ScPdZn4 [F-43m] by ML-r²SCAN -> reflectivity for light of wavelength 650 nm 62.0 %
Ti<sub>12</sub>As<sub>5</sub> [R32, no. 155] by ML-r²SCAN -> reflectivity for light of wavelength 650 nm 56.8 %